Machine-learning estimates for possibly hypothetical materials:

[ML-DFT (r2SCAN)] ScTi2Mn9 [R-3m], (01-12) face: WF = 3.91 eV